ScPdCuIn in F-43m / ML-r²SCAN / interband ε_2 at 1 eV: 33.0